Estimated by a model fitted to DFT

## C (space group Fd-3m), nearest-neighbour configuration of the O_i defect and Be occupying one C site
ML-estimated HSE06 results
remark: shallow levels aren't counted
+1/0 thermodynamic level (from VBM): 0.79 eV

## molybdenite (MoS2) (space group P63/mmc), Al on Mo's site next to P on S's site
ML-estimated HSE06 results
remark: shallow levels aren't counted
transition level above valence band (-1/-2): 0.54 eV

## rock-salt MgO, N on O's site next to S on O's site
surrogate HSE06 results
remark: shallow levels aren't counted
ε(+1/0) referenced to the valence band edge: 1.75 eV

## α-Al2O3, W at an Al site next to a Li_i interstitial
ML-estimated HSE06 results
remark: shallow levels aren't counted
+2/+1 level relative to the VBM: 4.71 eV

## ZB GaAs, complex of a lithium atom occupying a gallium site and a Sn_Ga substitution
estimated HSE06 results
remark: shallow levels aren't counted
(0/-1) level measured from the valence band maximum: 0.05 eV

## wurtzite BeO (space group P63mc), nearest-neighbour configuration of a single B atom replacing Be and In occupying one Be site
surrogate HSE06 results
remark: shallow levels aren't counted
thermodynamic charge transition level (-3/-4) from the valence band: 8.92 eV

## rhombohedral LaAlO3 (space group R-3c), interstitial Li beside Be on the Al site
ML-predicted HSE06 results
remark: shallow levels aren't counted
+1/0 level, VBM-referenced: 0.6 eV

## Cu2O (space group Pn-3m), nearest-neighbor pair of a C_i interstitial and a missing copper atom
ML-predicted HSE06 results
remark: shallow levels aren't counted
ε(0/-1) referenced to the valence band edge: 1.75 eV

## wurtzite AlN, complex of cadmium at an aluminum site and a V_Al vacancy
ML-estimated HSE06 results
remark: shallow levels aren't counted
thermodynamic charge transition level (0/-1) from the valence band: 1.6 eV

## zinc-blende ZnS, empty Zn lattice site immediately neighbouring a single N atom replacing S
surrogate HSE06 results
remark: shallow levels aren't counted
+1/0 ionization level above the VBM: 0.56 eV

## 3C-SiC, Ni interstitial adjacent to the Bi-on-Si substitution
surrogate HSE06 results
remark: shallow levels aren't counted
energy of the +2/+1 transition above the valence band top: 0.38 eV

## cubic BN, nearest-neighbour configuration of substitutional La on the B site and interstitial Cu
ML-estimated HSE06 results
remark: shallow levels aren't counted
+2/+1 thermodynamic level (from VBM): 1.33 eV